# Machine-learning estimates for possibly hypothetical materials (not calculations)

β-Ga₁.₇₅In₀.₂₅O₃/β-Al₁.₂₅In₀.₅Ga₀.₂₅O₃, (−201) orientation, at the in-plane lattice constant of β-Al₀.₇₅Ga₁.₂₅O₃ was studied in an ML model of a dielectric-dependent hybrid + spin-orbit coupling (remark: this method failed a lab check), where its ΔEv (β-In₀.₂₅Ga₁.₇₅O₃ relative to β-Al₁.₂₅In₀.₅Ga₀.₂₅O₃) equals 0.04 eV.
LaGaO₃/BaTiO₃, (001) orientation, at the in-plane lattice constant of KTa₀.₂₅Nb₀.₇₅O₃ was studied in an ML model of a dielectric-dependent hybrid + spin-orbit coupling (remark: this method failed a lab check), where its ΔEv (LaGaO₃ relative to BaTiO₃) equals -0.29 eV.